Machine-learning estimates, not calculations

* P4$_{2}$/mnm CoGa$_{3}$ (111) grown on P6/mmm YCo$_{5}$ (0001): ML-r²SCAN+rVV10 work of separation 3.68 J/m²
* NiAl(110) on OsO2(101) (rutile structure): ML-r²SCAN+rVV10 (remark: this method has passed no lab check, and failed one on pairs that react) work of separation 2.79 J/m²
* Pnma TiSi (110) grown on Pbam Y$_{4}$C$_{5}$ (010): ML-r²SCAN+rVV10 work of separation 2.74 J/m²
* Ni (001) deposited on SrF$_{2}$ (110): ML-r²SCAN+rVV10 (remark: this method failed a lab check: a work of adhesion's change between two substrates) work of separation 0.62 J/m²
* I4/mcm CoSn$_{2}$ (101) grown on Pm$\bar{3}$m FeRh (100): ML-r²SCAN+rVV10 work of separation 3.31 J/m²
* Pnma TiSi (001) grown on Fm$\bar{3}$m K$_{2}$SnCl$_{6}$ (110): ML-r²SCAN+rVV10 (remark: this method failed a lab check: work of separation) work of separation 0.87 J/m²
* P6$_{3}$/mmc PdTe (10$\bar{1}$0) grown on Pm$\bar{3}$m FeNi$_{3}$ (100): ML-r²SCAN+rVV10 work of separation 2.5 J/m²
* Fm$\bar{3}$m Na$_{2}$Te (111) grown on Pnnm RuAs$_{2}$ (101): ML-r²SCAN+rVV10 work of separation 0.56 J/m²